| Formula | Functional | Remark | Predicted Tauc optical gap [eV] |
|---|---|---|---|
| Y–Zr–Mg–O–N glass (34.9 at.% Y, 4.3 at.% Zr, 3.9 at.% Mg, 41 at.% O and 15.9 at.% N) | ML-r2SCAN with HSE06's shift | a learned potential made the glass; this method failed a lab check | 3.35 |
| AsSbTe glass (atomic ratio As:Sb:Te = 17:41:42) | ML-r2SCAN with HSE06's shift | a learned potential made the glass; this method failed a lab check | 0.50 |
| amorphous Al69Hf31 oxide | ML-r2SCAN with HSE06's shift | a learned potential made the glass; this method failed a lab check | 5.88 |
| La–Si–O–N glass (25 at.% La, 16 at.% Si, 37.7 at.% O and 21.2 at.% N) | ML-r2SCAN with HSE06's shift | a learned potential made the glass; this method failed a lab check | 3.77 |
| Hf–Te–O glass (24.3 at.% Hf, 9 at.% Te and 66.7 at.% O) | ML-r2SCAN with HSE06's shift | a learned potential made the glass; this method failed a lab check | 4.13 |
| Al–Ta–O glass (21.5 at.% Al, 13.2 at.% Ta and 65.3 at.% O) | ML-r2SCAN with HSE06's shift | a learned potential made the glass; this method failed a lab check | 4.95 |
| amorphous Y89P11 oxynitride with 27% N | ML-r2SCAN with HSE06's shift | a learned potential made the glass; this method failed a lab check | 3.60 |
| amorphous N80Bi15Zn5 oxide | ML-r2SCAN with HSE06's shift | a learned potential made the glass; this method failed a lab check | 4.25 |
| Hf–Ti–Si–O glass (16 at.% Hf, 13.7 at.% Ti, 3.7 at.% Si and 66.7 at.% O) | ML-r2SCAN with HSE06's shift | a learned potential made the glass; this method failed a lab check | 4.27 |
| GaSbS glass (atomic ratio Ga:Sb:S = 43:17:40) | ML-r2SCAN with HSE06's shift | a learned potential made the glass; this method failed a lab check | 1.03 |
| Hf–Y–O–N glass (28.7 at.% Hf, 9.6 at.% Y, 41.3 at.% O and 20.4 at.% N) | ML-r2SCAN with HSE06's shift | a learned potential made the glass; this method failed a lab check | 3.57 |
| amorphous In46Sn35Pt12W7 oxide | ML-r2SCAN with HSE06's shift | a learned potential made the glass; this method failed a lab check | 2.81 |
| Si–B–P–O glass (13.8 at.% Si, 10.8 at.% B, 9.1 at.% P and 66.4 at.% O) | ML-r2SCAN with HSE06's shift | a learned potential made the glass; this method failed a lab check | 7.78 |
| Ta–Y–O glass (19.4 at.% Ta, 12.9 at.% Y and 67.7 at.% O) | ML-r2SCAN with HSE06's shift | a learned potential made the glass; this method failed a lab check | 4.89 |
| amorphous Si81Ge19 oxide | ML-r2SCAN with HSE06's shift | a learned potential made the glass; this method failed a lab check | 6.22 |
| Y–Zr–Al–O–N glass (19.7 at.% Y, 15 at.% Zr, 8.1 at.% Al, 28.6 at.% O and 28.6 at.% N) | ML-r2SCAN with HSE06's shift | a learned potential made the glass; this method failed a lab check | 3.27 |
| amorphous Si77B23 oxynitride with 20% N | ML-r2SCAN with HSE06's shift | a learned potential made the glass; this method failed a lab check | 5.79 |
| AgSiS glass (atomic ratio Ag:Si:S = 29:27:44) | ML-r2SCAN with HSE06's shift | a learned potential made the glass; this method failed a lab check | 1.79 |
| InSiSeS glass (atomic ratio In:Si:Se:S = 8:21:65:6) | ML-r2SCAN with HSE06's shift | a learned potential made the glass; this method failed a lab check | 1.98 |
| Zn–In–P–Zr–O glass (14.1 at.% Zn, 13.7 at.% In, 7.4 at.% P, 3.9 at.% Zr and 60.9 at.% O) | ML-r2SCAN with HSE06's shift | a learned potential made the glass; this method failed a lab check | 3.31 |
| Al–La–Hf–Sr–O glass (19.5 at.% Al, 10 at.% La, 5.6 at.% Hf, 4.8 at.% Sr and 60.2 at.% O) | ML-r2SCAN with HSE06's shift | a learned potential made the glass; this method failed a lab check | 5.75 |
| Ta–Te–Y–Si–O glass (16.6 at.% Ta, 6.9 at.% Te, 4.7 at.% Y, 3.1 at.% Si and 68.7 at.% O) | ML-r2SCAN with HSE06's shift | a learned potential made the glass; this method failed a lab check | 4.38 |
| amorphous As39Te50S11 | ML-r2SCAN with HSE06's shift | a learned potential made the glass; this method failed a lab check | 0.76 |
| SnWSbSe glass (atomic ratio Sn:W:Sb:Se = 18:5:4:73) | ML-r2SCAN with HSE06's shift | a learned potential made the glass; this method failed a lab check | 1.21 |
| Si–Zr–O–N glass (32.2 at.% Si, 6.1 at.% Zr, 31.4 at.% O and 30.2 at.% N) | ML-r2SCAN with HSE06's shift | a learned potential made the glass; this method failed a lab check | 3.79 |
| Zr–Si–Nb–O glass (26.6 at.% Zr, 3.6 at.% Si, 2.6 at.% Nb and 67.1 at.% O) | ML-r2SCAN with HSE06's shift | a learned potential made the glass; this method failed a lab check | 4.70 |
| amorphous Sb31Ge10Se59 | ML-r2SCAN with HSE06's shift | a learned potential made the glass; this method failed a lab check | 1.39 |
| WSiAs glass (atomic ratio W:Si:As = 47:23:30) | ML-r2SCAN with HSE06's shift | a learned potential made the glass; this method failed a lab check | 2.34 |
| La–Al–Hf–O glass (25.2 at.% La, 11 at.% Al, 3.1 at.% Hf and 60.6 at.% O) | ML-r2SCAN with HSE06's shift | a learned potential made the glass; this method failed a lab check | 5.36 |
| amorphous Si40Zr32Y28 oxide | ML-r2SCAN with HSE06's shift | a learned potential made the glass; this method failed a lab check | 5.61 |
| Ta–Zr–Hf–O glass (14.8 at.% Ta, 8.3 at.% Zr, 7.7 at.% Hf and 69.1 at.% O) | ML-r2SCAN with HSE06's shift | a learned potential made the glass; this method failed a lab check | 4.81 |
| amorphous Nb51Ta39La10 oxide | ML-r2SCAN with HSE06's shift | a learned potential made the glass; this method failed a lab check | 4.33 |